Estimates for ideal, clean interfaces

Formula  Method  Remark  Ideal work of separation [J/m^2]
P63/mmc Ru(0001) on Fd-3m ZrMo2(111)  ML-r2SCAN+rVV10  -  5.83
P-3m1 Ta2C(0001) on Pm-3m SrHg(100)  ML-r2SCAN+rVV10  -  2.59
MgAu (100)/CuInSe2 (110) interface  ML-r2SCAN+rVV10  this method failed a lab check: work of separation  1.31
Fe3Al2Si4 (010)/KI (100) interface  ML-r2SCAN+rVV10  this method failed a lab check: work of separation  0.39
Ta2N (10-10)/SrHg (110) interface  ML-r2SCAN+rVV10  -  2.19
I4/mcm CuAl2(211) on Immm V3B4(001)  ML-r2SCAN+rVV10  -  4.08
ScGe (001)/LaRh2 (110) interface  ML-r2SCAN+rVV10  -  3.28
Pm-3m ScF3(110) on P-3m1 La2O3(01-11)  ML-r2SCAN+rVV10  -  1.18
WC (10-10)/SrSe (100) interface  ML-r2SCAN+rVV10  this method failed a lab check: work of separation  0.83
R-3m RbTmO2(0001) on Fd-3m Mg2GeO4(111)  ML-r2SCAN+rVV10  -  0.74
Zr5Si3 (10-10)/Na (100) interface  ML-r2SCAN+rVV10  -  1.22
BaMoO3 (111)/SrTl (111) interface  ML-r2SCAN+rVV10  -  2.09
Ta2Ni (211)/TaNi2 (110) interface  ML-r2SCAN+rVV10  -  4.87
Mo2B (001)/Pt (100) interface  ML-r2SCAN+rVV10  -  6.33
LuIr2 (100)/Zr3Si (100) interface  ML-r2SCAN+rVV10  -  4.52
HfSiO4 (100)/Dy2O2Te (101) interface  ML-r2SCAN+rVV10  -  0.99
Al (111)/Mg2Sn (110) interface  ML-r2SCAN+rVV10  this method failed a lab check: work of separation  1.09
TmTl (110)/Ti9Se2 (010) interface  ML-r2SCAN+rVV10  -  2.05
Er (0001)/CaIn2P2 (0001) interface  ML-r2SCAN+rVV10  this method failed a lab check: work of separation  2.45
Fd-3m YRh2(110) on Fd-3m HfMo2(110)  ML-r2SCAN+rVV10  -  5.58
Au (111)/HfTe5 (021) interface  ML-r2SCAN+rVV10  -  0.92
YCu5 (10-10)/Ca (100) interface  ML-r2SCAN+rVV10  -  1.96
PdAs2 (100)/GaP (100) interface  ML-r2SCAN+rVV10  this method failed a lab check: work of separation  1.45
Ba3SiO5 (112)/InTaO4 (110) interface  ML-r2SCAN+rVV10  -  1.16